FeNi₃O₁₂Ti₄ in P1, No. 1, (111) face, from the bulk band edges by ML-r2SCAN+U => ionization potential (IP) 5.12 eV
stack with a mixed oxide of ytterbium (75%) and barium (25%) between amorphous SiO₂ and amorphous HfO₂ by ML-DFT (r2SCAN) (remark: a learned potential made the glass; this method failed a lab check; the HfO2 is largely crystalline) => ΔVt -0.629 V